According to ML-DFT-r2SCAN, rhombohedral CaThPd₆B (space group R3m, #160) has a shear modulus μ of 44.1 GPa.